Machine-learning estimates, not calculations

## m-HfO2, Na at a Hf site next to an O atom at an interstitial site
ML-estimated HSE06 results
energy released by the reaction Na_Hf(-3) + O_i(0) → Na_Hf–O_i(-3): 0.77 eV